Machine-learning estimates, not calculations

| formula | functional | remark | work of separation [J/m²] |
|---|---|---|---|
| hexagonal ThIr5 (10-10)/hexagonal Ho (0001) | estimated r2SCAN+rVV10 | - | 4.49 |
| Cmcm Zr3AlN(001) on Pnnm RuP2(010) | estimated r2SCAN+rVV10 | this method failed a lab check: work of separation | 2.91 |